Learned estimates of DFT results for known or invented materials (not simulated directly):

According to ML-r²SCAN with hybrid band edges, the B₀.₆Ti₀.₄O₁.₄₆N₀.₁₆/gallium nitride heterojunction (remark: a learned potential made the glass; this method failed a lab check) has a ΔEc (B₀.₆Ti₀.₄O₁.₄₆N₀.₁₆ relative to GaN) of 1.46 eV.
At the ML-r²SCAN with hybrid band edges level, amorphous Ta2Hf2Te9 on InAs (remark: a learned potential made the glass; this method failed a lab check) shows a ΔEc (Ta₂Hf₂Te₉ relative to InAs) of 2.14 eV.
At the ML-r²SCAN with hybrid band edges level, amorphous HfO2 on GaN (remark: a learned potential made the glass; this method failed a lab check) shows a ΔEc (HfO₂ relative to GaN) of 1.88 eV.
At the ML-r²SCAN with hybrid band edges level, the TiO₁.₂₂N₀.₅₂/InGaSb₂ heterojunction (remark: a learned potential made the glass; this method failed a lab check) shows a ΔEc (Ti₁O₁.₂₂N₀.₅₂ relative to InGaSb₂) of 1.11 eV.
According to ML-r²SCAN with hybrid band edges, amorphous Ga2Zn2O5 on monolayer MoS2 (remark: a learned potential made the glass; this method failed a lab check) has a ΔEc (Ga₂Zn₂O₅ relative to MoS₂) of 0.51 eV.
At the ML-r²SCAN with hybrid band edges level, the barium titanate/Si₃Ge heterojunction (remark: a learned potential made the glass; this method failed a lab check) shows a ΔEc (BaTiO₃ relative to Si₃Ge) of 1.69 eV.
At the ML-r²SCAN with hybrid band edges level, the Al₀.₅Hf₀.₅O₁.₂₇N₀.₃₂/4H-SiC heterojunction (remark: a learned potential made the glass; this method failed a lab check) shows a ΔEc (Al₀.₅Hf₀.₅O₁.₂₇N₀.₃₂ relative to 4H-SiC) of 0.65 eV.
At the ML-r²SCAN with hybrid band edges level, the SiO₀.₈N₀.₈/InGaAs₂ heterojunction (remark: a learned potential made the glass; this method failed a lab check) shows a ΔEc (Si₁O₀.₈N₀.₈ relative to InGaAs₂) of 3.76 eV.